Surrogate-model predictions

Calculations on the complex formed by Cu at the Si position and P at the Si position in α-quartz silica [P3_221, No. 154] with surrogate HSE (remark: shallow levels aren't counted) yield a (0/-) defect level below the bottom of the conduction band of 5.12 eV.